Estimated by a model fitted to DFT

Compound & Space group & Case & Method & Remark & (1+/0) donor level above the valence band [eV] \\
\hline
monoclinic hafnium dioxide & P2$_1$/c & Cr-Li pair (Cr$_{i}$–Li$_{i}$) & estimated DFT-HSE06 & shallow levels aren't counted & 4.57 \\